{"compound": "ReOS", "space_group": "C2/c, No. 15", "system": "temperature: 300", "method": "ML-r2SCAN+rVV10", "isotopically pure average lattice thermal conductivity at 300 K (r2SCAN, BTE) [W/mK]": 53}
{"compound": "Rb5Zn2CdAgSe6", "space_group": "P21/c", "method": "ML-r²SCAN", "isotopically pure average lattice thermal conductivity at 300 K (r2SCAN, BTE) [W/mK]": 0.37}